Estimates for ideal, clean interfaces

YSi2(101) [I4_1/amd]/HoTe(100) [Fm-3m] stack by ML-predicted r²SCAN+rVV10 → separation work 1.22 J/m²
Cu(001)/fluorite-structured CeO2(110) interface by ML-predicted r²SCAN+rVV10 (remark: this method failed a lab check: a work of adhesion's change between two substrates) → ideal work of separation (W_sep) 1.3 J/m²
I4/mmm In(001) on Fm-3m ScSb(100) by ML-predicted r²SCAN+rVV10 → separation work 0.83 J/m²
Mg(10-11) [P6_3/mmc]/HfRu(110) [Pm-3m] stack by ML-predicted r²SCAN+rVV10 → separation work 2.67 J/m²
P4/nmm PaAs2(001) on P6/mmm LaZn5(0001) by ML-predicted r²SCAN+rVV10 → separation work 1.48 J/m²
NaHoS2(10-14) [R-3m]/TbN(100) [Fm-3m] stack by ML-predicted r²SCAN+rVV10 → separation work 0.96 J/m²
CoF2(101) [P4_2/mnm]/LiO(0001) [P6_3/mmc] stack by ML-predicted r²SCAN+rVV10 → separation work 0.78 J/m²
Cmc21 Ca3Ti2O7(110) on R-3c Ga2O3(01-12) by ML-predicted r²SCAN+rVV10 → separation work 1.86 J/m²